Estimates, from a fitted model

# ML-estimated forbidden gap [eV]; ML-estimated elastic modulus [GPa]
SrHgGeS₄ = 3.01 49.9
K12Eu2Ga4Te11S3 = 1.74 23.6
GaPSe₃ = 2.16 36.9
InAs₀.₃₁P₀.₆₉ = 1.08 81
Zn₀.₉₂Cu₀.₀₈O = 2.98 118
Sr2CoWS6 = 0.99 72
Li₀.₉₅Cs₀.₀₅NO₂ = 3.18 35.3
Ga₀.₉₉Sb₁.₀₁Te₀.₃ = 0.64 71
AgGa3As2S0.8Se1.2 = 1.36 77
Co₀.₉₇Sb₀.₄O₁.₆ = 2.27 119
Sn₀.₉₂Zn₀.₀₈S₂ = 2.13 52
La2O2C1.25Hf0.75 = 1.44 143
Eu₂Ti₀.₄MnGe₁.₆S₆O = 2.09 58
Zr₀.₅₅Ti₀.₄₅S₃ = 1.42 66
Bi0.023BAs0.977 = 1.70 272
La₀.₈Ce₀.₂H₂.₉ = 1.61 97
Ba₁₀H₅N₃F = 1.41 35.0
Ge₃N₃.₉₂P₀.₀₈ (Fd3̄m) = 2.98 391
ReH₅N₄ = 3.50 29.2
CaBa2N2 = 1.41 51
Cs₃.₆₈Rb₀.₃₂HgSe₄HO₀.₅ = 1.77 18.0
Y₀.₉₉Gd₀.₀₁InGe₂O₇ (C2/m) = 4.80 145
CsHfInO₄ (Pnma) = 4.13 108
Bi₂SeBr₂O₁₁ = 3.79 54
ErCuP2S6 = 2.36 46.3
RbPBaS4 = 3.94 27.5
Ag0.03Li0.97NbSe2 = 1.02 111
In₂Ga(PO₄)₃ = 4.79 119
K2Ag2SnS4 = 2.55 29.6
Cs2Li2Ge0.99Mn0.01O4 = 4.40 46.9
Cu₁.₅₇Ag₀.₄₃ZnSnS₄ (I4̄) = 1.47 73
Na₂ZnSnS₃.₉Te₀.₁ = 2.49 28.7